* 1L SnSe/Al(110): ML-r2SCAN+rVV10 with HSE06 band edges (remark: this method failed a lab check) Ec − EF at the interface 0.58 eV
* monolayer SnS on ZrSiTe: ML-r2SCAN+rVV10 with HSE06 band edges (remark: this method failed a lab check) Ec − EF at the interface 1.72 eV
* 1L HfS₂/Y(101̄0): ML-r2SCAN+rVV10 with HSE06 band edges (remark: this method failed a lab check) Ec − EF at the interface 0.38 eV
* 1L WSSe (S side down)/NiTe₂: ML-r2SCAN+rVV10 with HSE06 band edges (remark: this method failed a lab check) Ec − EF at the interface 0.64 eV
* monolayer PtSe2 on NbC(100): ML-r2SCAN+rVV10 with HSE06 band edges (remark: this method failed a lab check) Ec − EF at the interface 0.55 eV
* 1L MoSi₂N₄/RuAl(110): ML-r2SCAN+rVV10 with HSE06 band edges (remark: this method failed a lab check) Ec − EF at the interface 0.62 eV
* monolayer PtS2 on ZrTe2: ML-r2SCAN+rVV10 with HSE06 band edges (remark: this method failed a lab check) Ec − EF at the interface 0.79 eV
* 1L HfSe₂/RuO₂(110): ML-r2SCAN+rVV10 with HSE06 band edges (remark: this method failed a lab check) Ec − EF at the interface 0.70 eV
* 1L ZrNCl/Ag(111): ML-r2SCAN+rVV10 with HSE06 band edges (remark: this method failed a lab check) Ec − EF at the interface 0.12 eV
* 1L Bi₂Se₃/IrTe₂: ML-r2SCAN+rVV10 with HSE06 band edges (remark: this method failed a lab check) Ec − EF at the interface -0.40 eV
* 1L SnO/CoSi₂(110): ML-r2SCAN+rVV10 with HSE06 band edges (remark: this method failed a lab check) Ec − EF at the interface 1.59 eV
* 1L WS₂/NiSi₂(110): ML-r2SCAN+rVV10 with HSE06 band edges (remark: this method failed a lab check) Ec − EF at the interface 1.01 eV
* 1L MoSSe (S side down)/Sb(0001): ML-r2SCAN+rVV10 with HSE06 band edges (remark: this method failed a lab check) Ec − EF at the interface 0.13 eV
* 1L α-In₂Se₃ (tetrahedral In down)/HfN(100): ML-r2SCAN+rVV10 with HSE06 band edges (remark: this method failed a lab check) Ec − EF at the interface 0.02 eV
* monolayer PtSe2 on CoSi2(110): ML-r2SCAN+rVV10 with HSE06 band edges (remark: this method failed a lab check) Ec − EF at the interface 0.95 eV
* 1L PdSe₂/Ru(101̄1): ML-r2SCAN+rVV10 with HSE06 band edges (remark: this method failed a lab check) Ec − EF at the interface 1.14 eV